{"compound": "CaTiO3", "space_group": "P4/nmm", "system": "(001) surface", "method": "ML-DFT-r2SCAN", "IP [eV]": 5.10}
{"compound": "hexagonal zirconium (Zr)", "space_group": "#191", "system": "dilute Mn solute", "method": "ML-DFT-r2SCAN", "dissolution energy from the elemental solute [eV]": 0.37}
{"compound": "WC-type MoP(10-10) contact to SiO2(100) [I-42d]", "method": "ML-r²SCAN+rVV10 with HSE06 band edges", "remark": "this method failed a lab check", "Schottky barrier height for electrons [eV]": 3.29}
{"compound": "Ca2CuO2Br2 bilayer", "method": "ML-r²SCAN+rVV10", "remark": "this method failed a lab check", "work of separation [J/m^2]": 0.274}